formula  symmetry  case  method  remark  result
Sc3RuC4/4H-SiC (0001) Schottky contact  -  -  ML-r2SCAN with HSE06 band edges  this method failed a lab check  n-type Schottky barrier 1.37 eV
P4/nmm CaHBr (001) covered by I4/mmm Sr2TiO4 (001)  -  -  ML-r2SCAN+rVV10 with HSE06 band edges  -  VBM of the film relative to the substrate 2.49 eV
C13F11N3O  P-1  -  ML-HSE  -  predicted electronic band gap 3.34 eV
amorphous Al13Te73Ge14  -  -  ML-r2SCAN with HSE06's shift  a learned potential made the glass; this method failed a lab check  predicted optical band gap (Tauc) 0.68 eV
Fm-3m Au (111)/Fm-3m PbTe (111) stack  -  -  ML-r2SCAN+rVV10 with HSE06 band edges  this method failed a lab check  n-type Schottky barrier 0.09 eV
LaC2 on ZnSe(001)  -  -  ML-r²SCAN  -  interfacial energy per unit area (γ_int) -1.16 J m-2
B2MgRuO6  P21/c, #14  -  ML-PBEsol+U  -  ε∞ 5.44
BaSO4  I41/amd, #141  -  ML-HSE  -  predicted electronic band gap 7.54 eV
Ca2Sc6O11  P42/mnm, #136  -  ML-r²SCAN  -  r2SCAN electronic dielectric constant 4.11
B9AsP8  Pca21, #29  -  ML-r2SCAN+rVV10  without LO-TO splitting  ω_max(Γ) 821 1/cm
Pmc21 AlInN2(010) [wurtzite (10-10)] on Fd-3m La2Sn2O7(100)  -  -  ML-r2SCAN+rVV10  this method failed a lab check  separation work 2.01 J m-2
La3Al2O7  I4/mmm, #139  V_{Al} (q = 0), Al-rich  ML-r²SCAN  -  E_f 1.18 eV
YNi on CdZnTe2(001)  -  -  ML-r2SCAN with HSE06 band edges  this method failed a lab check  n-type Schottky barrier 0.32 eV
NbN (100)/1L MoS2  -  -  ML-r2SCAN+rVV10 with HSE06 band edges  this method failed a lab check  n-type Schottky barrier 0.26 eV
Sc3MgC4(100) slab  Immm, #71  -  ML-r²SCAN  -  surface energy 1.76 J m-2
amorphous silicon boron zirconium oxide (Si0.71B0.16Zr0.13O1.92)  -  -  ML-r2SCAN with HSE06's shift  a learned potential made the glass; this method failed a lab check  predicted optical band gap (Tauc) 6.18 eV